Estimated by a model fitted to DFT

Q: What does surrogate r2SCAN+rVV10 give for Im-3m Nb(100) on I-42m V3S(100)?
A: The work of separation W_sep is 4.62 J m-2.

Task: estimate the surrogate r2SCAN+rVV10 result for R-3m MgCN2(01-12) on P-3m1 BaMg2Bi2(10-11).
Answer: work of separation W_sep 0.51 J m-2

Q: What does surrogate r2SCAN+rVV10 give for P-62m Pd2Si(10-10) on R-3m SrZrN2(10-14) (remark: this method failed a lab check: work of separation)?
A: The work of separation W_sep is 2.25 J m-2.

Task: estimate the surrogate r2SCAN+rVV10 result for a film of Sc5Si3(10-10) on ScSe(100).
Answer: work of separation W_sep 1.53 J m-2

Task: estimate the surrogate r2SCAN+rVV10 result for I-43d Y2C3(110) on P4mm BaTiO3(110) (remark: this method failed a lab check: work of separation).
Answer: work of separation W_sep 2.03 J m-2

Task: estimate the surrogate r2SCAN+rVV10 result for Pna21 BiInO3(100) on P21/c Ca3WO6(10-1).
Answer: work of separation W_sep 2.09 J m-2

Task: estimate the surrogate r2SCAN+rVV10 result for a film of ScS(100) on Hf3Ge(100).
Answer: work of separation W_sep 2.25 J m-2

Task: estimate the surrogate r2SCAN+rVV10 result for Fm-3m LaSb(100) on Cmcm BaPd(010).
Answer: work of separation W_sep 0.86 J m-2

Task: estimate the surrogate r2SCAN+rVV10 result for a film of hexagonal MoTe2(0001) on SrS(100).
Answer: work of separation W_sep 0.36 J m-2

Q: What does surrogate r2SCAN+rVV10 give for F-43m AlSb(100) on R-3m CaGa2As2(11-20)?
A: The work of separation W_sep is 1.02 J m-2.

Q: What does surrogate r2SCAN+rVV10 give for a film of Mo2N(001) on TmAu(111)?
A: The work of separation W_sep is 2.89 J m-2.

Q: What does surrogate r2SCAN+rVV10 give for a film of MoC(11-20) on Sr2Ge(001) (remark: this method failed a lab check: work of separation)?
A: The work of separation W_sep is 1.99 J m-2.

Q: What does surrogate r2SCAN+rVV10 give for a film of Ta2Ni(110) on ScPO4(110) (remark: this method failed a lab check: work of separation)?
A: The work of separation W_sep is 1.67 J m-2.

Task: estimate the surrogate r2SCAN+rVV10 result for Pm-3m ScPt3(100) on P42/mnm RuO2(110).
Answer: work of separation W_sep 3.16 J m-2

Q: What does surrogate r2SCAN+rVV10 give for R-3m RbSmS2(0001) on R-3m TlErS2(0001)?
A: The work of separation W_sep is 0.77 J m-2.

Q: What does surrogate r2SCAN+rVV10 give for a film of Ta(110) on HfTe5(021)?
A: The work of separation W_sep is 2.24 J m-2.